Ca9HfCdGa12 (Cmcm); ML-DFT-r2SCAN; free-carrier plasma frequency: 2.44 eV
film of Ru2B3 on 3C-SiC(001); ML-r²SCAN with HSE06 band edges (remark: this method failed a lab check); Φ_Bn: 0.59 eV